Surrogate-model predictions

Within ML-r2SCAN+rVV10, Cmcm NiB(111) on R-3m Sb(0001) is found to have a W<sub>sep</sub> of 1.04 J/m^2.